ML estimates (not first-principles results)

Pt (001)–antifluorite-type Na2O (110) interface
functional: ML-r2SCAN+rVV10
remark: this method failed a lab check
work of separation: 1.65 J/m^2

Hf6AlZnN5 (I4/mmm), neutral N vacancy (VN), N-rich
functional: ML-r2SCAN meta-GGA
defect formation energy: 3.18 eV

PbDy2Te4 (P2/m)
functional: ML-HSE06 hybrid DFT
high-frequency dielectric constant ε_∞: 9.1

AgCo(SeO3)2 (R3), Ag and Se on each other's sites, charge: 0
functional: ML-r2SCAN meta-GGA
energy cost of swapping two nearby atoms: 2.36 eV

SiOsO4 (C222_1)
functional: ML-r2SCAN+U
remark: without LO-TO splitting
ω_max(Γ): 1008 cm^-1

AlGaN2 (10-10)–AuPb2 interface
functional: ML-r2SCAN meta-GGA
areal energy density of the interface: 1.80 J/m^2

Ca in Pt at 550 K
functional: ML-r2SCAN meta-GGA
GB segregation free energy: -0.84 eV

SrCa2CrCl8 (P2_1/c)
functional: ML-HSE06 hybrid DFT
estimated band-gap energy: 3.68 eV

Ge35Si19Se46 glass
functional: ML-r2SCAN with HSE06's shift
remark: a learned potential made the glass; this method failed a lab check
estimated Tauc-plot optical bandgap: 1.04 eV

SmAlGe2O7 (P21/c), (101) surface
functional: ML-r2SCAN meta-GGA
remark: 4f levels left out
ionisation energy: 7.01 eV

ZrO2 with an InNb metal gate
functional: ML-r2SCAN meta-GGA
remark: a learned potential made the glass
work of separation W_sep without relaxation: 0.70 J/m^2

GaAs (110)–Ta5As4 interface
functional: ML-r2SCAN with HSE06 band edges
remark: this method failed a lab check
Schottky barrier height for electrons: 0.69 eV